ZnBePtO<sub>4</sub>(100) surface (space group #62)
functional: ML-r²SCAN
ionization energy: 5.4 eV

KLiF<sub>2</sub>(001) surface (space group #63), from the bulk band edges
functional: ML-r²SCAN
ionization energy: 7.6 eV